Rough figures, taken from calculations and perturbed at random

monoclinic HfO2 (space group P21/c), extra, interstitial nitrogen atom paired with an extra, interstitial nitrogen atom / approximate HSE06 (remark: N_i can rearrange into a lower defect) / binding energy (positive if they attract) (N_i(+1) + N_i(+1) → N_i–N_i(+2)) 2.02 eV
4H-SiC, 1NN complex of Ti substituting for Si with F at a site normally held by C / approximate HSE06 / binding energy for F_C(+1) + Ti_Si(0) → F_C–Ti_Si(+1) 0.94 eV
θ-Al2O3, F on O's site next to Hf on Al's site / approximate HSE06 / neutral-state association energy 1.31 eV
wurtzite GaN, nearest-neighbor pair of P in place of one N atom and C substituting for Ga / approximate HSE06 (remark: C_Ga–P_N(+1) can rearrange into a lower defect; C_Ga–P_N can rearrange into a lower defect) / binding energy, neutral complex from neutral partners 1.42 eV
crystalline InGaZnO4, with Ga and Zn ordered in rows, Ga on Zn's site next to Si on Ga's site / approximate HSE06 / binding energy with the Fermi level at the valence band's top -0.24 eV
HfZrO4 (space group Pc), complex of a F_O substitution and substitutional Si on the Hf sublattice, an ordered alloy / approximate HSE06 (remark: some electrons of F_O–Si_Hf(-2) may be the host's own; some electrons of Si_Hf(-2) may be the host's own) / binding energy of the pair in charge state -2 0.97 eV